Formula  Space group  Functional  Incompressibility [GPa]
Pd₂Ti₅Zn  P-4m2  ML-r2SCAN meta-GGA  143